About these data: all values are estimated by a machine-learned model of the named method and are neither calculated nor measured. Some random noise has been added.

Method: ML-predicted HSE06; property: neutral-pair binding energy (positive when the pair is more stable than its separate neutral parts); structure: a single As atom replacing O as a nearest neighbour of the Zr_i defect in rutile SnO2; value: 1.77 eV.
For the relaxed work of separation (impurity left on the energetically preferred surface) of a layer of NiAl(110) on a substrate of anti-rutile-type Ti2N(110) with 6.3 atoms/nm² of F sandwiched between them (remark: this method has passed no lab check, and failed one on pairs that react), ML-predicted r2SCAN+rVV10 yields 0.57 J/m².
Here the pair binding strength (energy by which the neutral pair lies below its separate neutral constituents) for a defect pair in SiGe with Cr substituting for Si next to substitutional Cr on the Si site is given by ML-predicted HSE06 as 0.3 eV.
If ML-predicted r2SCAN is used for N substituting for Si at the junction of ReSi (relaxed from COD 4124670) and Si(111) (remark: an idealized interface), the resulting segregation energy (minimum dopant energy over interface sites minus its energy within the semiconductor) is -0.97 eV.
The ML-predicted HSE06 result for the neutral-pair binding energy of a pair of adjacent defects in Al2O3 (C2/m) comprising the Cu_i defect and Au at an interstitial site is about 2.1 eV.
System: the Au(111)/O-ended delafossite-type PtCoO2(0001) stack with 6.3 O atoms per square nanometre between the layers (remark: this method has passed no lab check, and failed one on pairs that react); functional: ML-predicted r2SCAN+rVV10; relaxed adhesion energy (work per area to split the interface, minimized over which surface keeps the impurity): 0.9 J/m².
Our ML-predicted HSE06 estimate of the pairwise binding energy for the 1NN complex of vanadium at a site normally held by Si with a substitutional Cl atom in Si (remark: all defects neutral) is 2.2 eV.
The value we adopt for the ML-predicted HSE06 binding energy (cost of moving the two defects far apart, all species neutral) of Sb at a site normally held by Si with a single Ru interstitial as its nearest neighbour in SiGe (F-43m) is 0.27 eV.
We report the ML-predicted HSE06 pair binding energy for a defect pair in cubic BN with the Br-on-N substitution next to the B_i defect (remark: all defects neutral) as -0.6 eV.
